Crystal  Space group  System  Theory  Remark  Result
SrSc11  P6/mmm  -  ML-r²SCAN  -  shear modulus 30.0 GPa
Te15Mo9W3S5  I4/mmm  -  ML-r2SCAN+rVV10  -  predicted band gap 0.04 eV
HfTaNiP  P21/m  (101) surface  ML-r²SCAN  -  adsorption energy of NH3 by r2SCAN -1.36 eV
(001) Ti(NO3)2·2H2O surface  P21/c  from the bulk band edges  ML-HSE06  -  ionization potential 8.95 eV
Cs3AlF6 (cesium hexafluoroaluminate)  Fm-3m  -  ML-r²SCAN  -  hole mass 10.0 m_e
CaMg3Zn2Bi4  C2/m  -  ML-r2SCAN+rVV10  -  predicted band gap 0.00 eV
ZrRh3  C2/m  neutral Rh vacancy, Rh-rich  ML-r²SCAN  -  formation energy 2.13 eV
CoNiPd4  Cmmm  -  ML-r²SCAN  -  formation energy 0.00 eV per atom
LaZrAl2CuIr  P63/mmc  -  ML-r²SCAN  -  bulk modulus 109 GPa
β-Ga2O3/β-(Al0.75Ga0.25)2O3 heterojunction, coherently strained to (001)-oriented β-Al1.5In0.5O3  -  -  an ML model of a dielectric-dependent hybrid + spin-orbit coupling  this method failed a lab check  electron barrier from the first layer into the second 1.28 eV
(101) SrZn2F7 surface  Cmmm  -  ML-r2SCAN+rVV10  -  work function 7.13 eV
β-Al0.5In0.25Ga1.25O3/β-(Al0.25Ga0.75)2O3 heterojunction, coherently strained to (001)-oriented β-Al1.5In0.5O3  -  -  an ML model of a dielectric-dependent hybrid + spin-orbit coupling  this method failed a lab check  electron barrier from the first layer into the second 0.19 eV